A N(O) center in Mg6TiO8 (space group Fm-3m, No. 225) (defect formation energy minimized over growth conditions) was studied in ML-r2SCAN with HSE06 band edges (remark: further charges may be stable), where its formation energy with Fermi level in mid gap equals 2.49 eV.
Within ML-HSE, Rb3La8CuNb4O24 (space group P-1, No. 2) is found to have a predicted band gap of 2.79 eV.
Within ML-r²SCAN, FrAgO(001) surface (space group I4/mmm, No. 139) is found to have a surface energy of 0.21 J/m².
KNbO3/SrHfO3 on Ba0.5Ca0.5Hf0.75Ge0.25O3(001) was studied in an ML model of a dielectric-dependent hybrid + spin-orbit coupling (remark: this method failed a lab check), where its electron barrier from the first layer into the second equals 3.02 eV.
La at infinite dilution in C (space group P6_3/mmc, No. 194) was studied in ML-r2SCAN+rVV10, where its heat of solution from its element equals 6.91 eV.
Within ML-r²SCAN, Gd4Si3(310) surface (space group I-43d, No. 220) is found to have a work function of 3.14 eV.
bilayer Fe2Te5 was studied in ML-r2SCAN+rVV10 (remark: this method failed a lab check), where its work of separation equals 0.424 J/m².
glassy Si0.8Mg0.11Sr0.09OxNy (N/(N+O) = 0.18) was studied in ML-r²SCAN (remark: a learned potential made the glass), where its predicted gap with tail states equals 3.72 eV.
GdGaO3(110) [Pnma] deposited on Ta3N5(110) [Cmcm] was studied in ML-r2SCAN+rVV10 with HSE06 band edges (remark: 4f levels left out), where its valence offset (film less substrate) equals -2.08 eV.
Within ML-r²SCAN, a neutral V(Mg) center in MgHgS2 (space group R3m, No. 160) (magnesium-rich environment) is found to have a formation energy of 5.45 eV.
Sb(0001)/AlF3(10−10) was studied in ML-r2SCAN+rVV10 with HSE06 band edges, where its electron barrier equals 2.19 eV.
Within ML-r2SCAN with HSE06 band edges, Y on Sr's site in SrCu2GeS4 (space group P3221) (remark: further charges may be stable) is found to have a transition level above valence band (0/-1) of 2.00 eV.
a Mg0.25Zn0.75Se/Ge heterostructure, pseudomorphic on Si0.5625Ge0.4375(110) was studied in ML-HSE06 + spin-orbit coupling (remark: this method failed a lab check), where its electron barrier from the first layer into the second equals -0.12 eV.
glassy Y0.65W0.35OxNy (N/(N+O) = 0.38) was studied in ML-r2SCAN+rVV10 (remark: a learned potential made the glass), where its Young's modulus equals 100 GPa.
a GaSb0.1875As0.8125/In0.1875Al0.625Ga0.1875P heterostructure, pseudomorphic on GaP(001) was studied in ML-HSE06 + spin-orbit coupling (remark: this method failed a lab check), where its hole barrier from the first layer into the second equals 1.32 eV.
RbTbSe2(0001) [R-3m] deposited on BaSnO3(100) [Pm-3m] was studied in ML-r2SCAN+rVV10 with HSE06 band edges (remark: 4f levels left out), where its valence offset (film less substrate) equals 2.57 eV.
ZnNiPdO(PO4)2 (space group Pnma) was studied in ML-r2SCAN+U, where its hole mass equals 3.8 m_e.
Within ML-r²SCAN, Li2V7Ni3AsO24 (space group P-421c) is found to have a hole mass of 10.5 m_e.
Within ML-r2SCAN+U, GdVGeBO7 (space group Amm2) is found to have a bulk modulus of 185 GPa.
BiSbAs (space group Cm, No. 8) was studied in ML-r2SCAN+rVV10, where its predicted band gap equals 0.00 eV.
Within ML-r²SCAN, the (0001) surface of Nb2MnC3 (space group P63/mmc) is found to have an adsorption energy of H by r2SCAN of -0.44 eV.
A Si(B) center in BN (space group P6_3mc, No. 186) was studied in ML-r2SCAN with HSE06 band edges (remark: further charges may be stable), where its transition level above valence band (0/-1) equals 6.01 eV.
Within ML-r²SCAN, Ta7Ti3Mo3Ru9Pt4 (space group P3m1) is found to have a formation energy of -0.52 eV per atom.
Within ML-r2SCAN+rVV10, amorphous Ge12Sb10Sn78 (remark: a learned potential made the glass) is found to have a formation energy of 0.16 eV/atom.